{"formula": "tetragonal Ga5Ge5NaO20Tl4", "sg": "No. 81", "xc": "ML-DFT-HSE06", "low-frequency dielectric constant": 12.6}
{"formula": "P6_3/mmc CuS(0001) on an I4_1md NbAs(001) substrate", "xc": "ML-r2SCAN+rVV10", "remark": "this method failed a lab check", "ideal work of separation [J m-2]": 3.70}
{"formula": "orthorhombic Al5As3S3", "sg": "No. 25", "case": "S_{Al}", "xc": "ML-DD-RSH-CAM", "remark": "further charges may be stable", "trap level Et − Ev (0/-) [eV]": 1.35}
{"formula": "In0.1875Ga0.8125As0.5625P0.4375/In0.6875Al0.3125As0.0625P0.9375 on GaAs(110)", "xc": "ML-HSE06 + spin-orbit coupling", "remark": "this method failed a lab check", "valence band offset (In0.1875Ga0.8125As0.5625P0.4375 relative to In0.6875Al0.3125As0.0625P0.9375) [eV]": 0.29}
{"formula": "AlP0.3125As0.6875/In0.9375Ga0.0625As0.3125P0.6875 heterojunction, pseudomorphic on In0.625Al0.375P(110)", "xc": "ML-HSE06 + spin-orbit coupling", "remark": "this method failed a lab check", "conduction band offset (In0.9375Ga0.0625As0.3125P0.6875 relative to AlAs0.6875P0.3125) [eV]": -0.32}
{"formula": "tetragonal As2IO4Tl", "sg": "No. 123", "xc": "ML-DFT-r2SCAN", "electron effective mass m* [m_0]": 0.32}
{"formula": "amorphous Al42Y40Si10La8 oxide", "xc": "an ML model of a learned potential", "mass per unit volume [g/cm3]": 4.19}
{"formula": "monoclinic GeNa2Se3", "sg": "No. 14", "xc": "ML-r2SCAN and PBEsol+U", "ε∞": 5.26}